Estimated by a model fitted to DFT

[ML-estimated HSE] 4H-SiC, Li(i)–Ga(C) pair: binding energy (positive if they attract) (between neutral defects) = 3 eV
[ML-estimated HSE] monoclinic HfO2 (P21/c, No. 14), Ni(Hf)–Lu(Hf) pair (remark: shallow levels aren't counted): transition level above valence band (-1/-2) = 1.83 eV
[estimated HSE] 2H-AlN, Ni(i)–Mn(Al) pair: binding energy (positive if they attract) (Mn_Al(+1) + Ni_i(+1) → Mn_Al–Ni_i(+2)) = 0.43 eV
[surrogate HSE] wurtzite GaN (P63mc), Cl on N's site next to interstitial F: binding energy (positive if they attract) (Fermi level at the valence band's top) = -0.07 eV
[ML-predicted r²SCAN] Ge (Fd-3m), P migration by the interstitial mechanism, diamond-cubic, charge 0: migration barrier = 0.46 eV
[ML-predicted HSE] HfZrO4 (Pc, No. 7), O(i)–In(Zr) pair, ordered alloy: binding energy (positive if they attract) (In_Zr(-1) + O_i(+2) → In_Zr–O_i(+1)) = 0.72 eV
[ML-estimated HSE] theta-Al2O3 (C2/m, No. 12), Ni(i)–C(i) pair (remark: shallow levels aren't counted): transition level above valence band (0/-1) = 4.84 eV
[ML-HSE] argutite (GeO2), Fe(i)–Te(O) pair (remark: shallow levels aren't counted): transition level above valence band (+5/+4) = 0.32 eV
[surrogate HSE] monoclinic ZrO2, Mn(i)–Nb(Zr) pair: binding energy (positive if they attract) (between neutral defects) = 0.39 eV
[surrogate HSE] c-BN, Cu(i)–Re(B) pair (remark: shallow levels aren't counted): transition level above valence band (+4/+3) = 0.07 eV
[estimated HSE] low quartz (SiO2), H(i)–Cu(i) pair: binding energy (positive if they attract) (Cu_i(+2) + H_i(+1) → Cu_i–H_i(+3)) = -1.79 eV
[ML-HSE] CaF2 (Fm-3m), B on Ca's site next to N on F's site (remark: shallow levels aren't counted): transition level above valence band (+4/+3) = 1.4 eV